Surrogate-model predictions

We ran ML-estimated r²SCAN+rVV10 on P63/mmc BaAgP(10-12) on P42/mnm MgF2(100) and found that its ideal work of separation is 0.64 J/m^2.

When the Pnma Fe$_{3}$C(010)/F$\bar{4}$3m AlAs(110) interface is calculated with ML-estimated r²SCAN+rVV10 (remark: this method failed a lab check: work of separation), the ideal work of separation is 2.16 J/m^2.

We ran ML-estimated r²SCAN+rVV10 on Rh(001) on Li-ended LiAlO2(101) (γ-LiAlO2 structure) (remark: this method failed a lab check: a work of adhesion's change between two substrates) and found that its ideal work of separation is 0.98 J/m^2.

When I4/mmm Gd2BiO2(101) on P63mc AlN(11-20) is calculated with ML-estimated r²SCAN+rVV10 (remark: this method failed a lab check: work of separation), the ideal work of separation is 1.68 J/m^2.

We ran ML-estimated r²SCAN+rVV10 on the I4/m Nb$_{4}$N$_{5}$(100)/I4/mcm Hf$_{2}$Si(001) interface and found that its ideal work of separation is 4.08 J/m^2.

When the I4$_{1}$/a HfGeO$_{4}$(001)/Fm$\bar{3}$m ThO$_{2}$(111) interface is calculated with ML-estimated r²SCAN+rVV10, the ideal work of separation is 1.76 J/m^2.

When I41/amd Sn(110) on P21212 Pd7Se4(110) is calculated with ML-estimated r²SCAN+rVV10, the ideal work of separation is 2.11 J/m^2.

We ran ML-estimated r²SCAN+rVV10 on the Pm$\bar{3}$m Sr$_{3}$BiN(110)/F$\bar{4}$3m CuI(110) interface and found that its ideal work of separation is 0.56 J/m^2.

We ran ML-estimated r²SCAN+rVV10 on Pmmn RuB2(001) on P-3m1 Sc2C(10-10) and found that its ideal work of separation is 3.46 J/m^2.

We ran ML-estimated r²SCAN+rVV10 on the Fd$\bar{3}$m PrMg$_{2}$(100)/P6$_{3}$/mmc ZrNi$_{3}$(0001) interface and found that its ideal work of separation is 2.9 J/m^2.

We ran ML-estimated r²SCAN+rVV10 on the R$\bar{3}$m NaHoS$_{2}$(10$\bar{1}$1)/I4/mmm Bi$_{2}$O$_{2}$Te(112) interface and found that its ideal work of separation is 0.6 J/m^2.

When a film of Sb(0001) on MoO$_{2}$($\bar{1}$01) is calculated with ML-estimated r²SCAN+rVV10 (remark: this method has passed no lab check, and failed one on pairs that react), the ideal work of separation is 0.33 J/m^2.

We ran ML-estimated r²SCAN+rVV10 on Cmce Ga(100) on Fm-3m BaS(100) (remark: this method failed a lab check: work of separation) and found that its ideal work of separation is 0.63 J/m^2.

We ran ML-estimated r²SCAN+rVV10 on the P4/nmm CuMnAs(100)/P6$_{3}$/mmc C(0001) interface and found that its ideal work of separation is 0.37 J/m^2.

When the Pm$\bar{3}$m LaCd(110)/Pm$\bar{3}$m NdCd(100) interface is calculated with ML-estimated r²SCAN+rVV10, the ideal work of separation is 1.82 J/m^2.

When Pnma GdGaO3(100) on Fm-3m Li2Te(110) is calculated with ML-estimated r²SCAN+rVV10, the ideal work of separation is 0.54 J/m^2.

When a film of Tl(0001) on TaN-terminated tungsten carbide-structured TaN(10$\bar{1}$1) is calculated with ML-estimated r²SCAN+rVV10 (remark: this method has passed no lab check, and failed one on pairs that react), the ideal work of separation is 1.55 J/m^2.

We ran ML-estimated r²SCAN+rVV10 on the Ibam SiS$_{2}$(100)/Cmc2$_{1}$ Mg$_{2}$PN$_{3}$(100) interface and found that its ideal work of separation is 0.33 J/m^2.

When P4/mmm TiAlN2(001) [rock salt (100)] on I-42d MgGeP2(101) is calculated with ML-estimated r²SCAN+rVV10 (remark: this method failed a lab check: work of separation), the ideal work of separation is 1.36 J/m^2.

We ran ML-estimated r²SCAN+rVV10 on the P$\bar{6}$2m Pd$_{2}$Si(0001)/Fm$\bar{3}$m SrCl$_{2}$(111) interface (remark: this method failed a lab check: work of separation) and found that its ideal work of separation is 0.48 J/m^2.

When P63/mmc Ti(0001) on Pnma BaH2(100) is calculated with ML-estimated r²SCAN+rVV10 (remark: this method failed a lab check: work of separation), the ideal work of separation is 1.87 J/m^2.

We ran ML-estimated r²SCAN+rVV10 on the P2$_{1}$/c Ag$_{2}$SiS$_{3}$(10$\bar{1}$)/Fm$\bar{3}$m CdF$_{2}$(111) interface and found that its ideal work of separation is 0.53 J/m^2.

When Fd-3m HfMo2(100) on Pm-3m Ba3SnO(110) is calculated with ML-estimated r²SCAN+rVV10, the ideal work of separation is 1.76 J/m^2.

We ran ML-estimated r²SCAN+rVV10 on Nb(110) on Sn-ended SrSnO3(010) (orthorhombic perovskite structure) (remark: this method failed a lab check: a work of adhesion's change between two substrates) and found that its ideal work of separation is 4.11 J/m^2.

When I4/mmm SnF4(001) on F-43m CuBr(110) is calculated with ML-estimated r²SCAN+rVV10, the ideal work of separation is 0.18 J/m^2.

We ran ML-estimated r²SCAN+rVV10 on the P2/c GdTaO$_{4}$(001)/Fm$\bar{3}$m K$_{2}$Se(110) interface and found that its ideal work of separation is 0.73 J/m^2.

When Pm-3m TmAu(110) on Fm-3m MgO(100) is calculated with ML-estimated r²SCAN+rVV10 (remark: this method failed a lab check: work of separation), the ideal work of separation is 0.9 J/m^2.

We ran ML-estimated r²SCAN+rVV10 on the Pmmn RuB$_{2}$(110)/Pm$\bar{3}$m TmMg(100) interface and found that its ideal work of separation is 3.64 J/m^2.

When the Fd$\bar{3}$m YRh$_{2}$(100)/R$\bar{3}$m CaGa$_{2}$As$_{2}$(10$\bar{1}$4) interface is calculated with ML-estimated r²SCAN+rVV10 (remark: this method failed a lab check: work of separation), the ideal work of separation is 2.22 J/m^2.

We ran ML-estimated r²SCAN+rVV10 on the Pm$\bar{3}$n Nb$_{3}$Au(111)/Cmcm ZrGe$_{2}$(010) interface and found that its ideal work of separation is 3.65 J/m^2.

We ran ML-estimated r²SCAN+rVV10 on P-31m Ta2N(0001) on Im-3m Nb(111) and found that its ideal work of separation is 4.47 J/m^2.

When the Im$\bar{3}$m Cs(110)/P2$_{1}$/m HfTe$_{3}$(001) interface is calculated with ML-estimated r²SCAN+rVV10, the ideal work of separation is 0.92 J/m^2.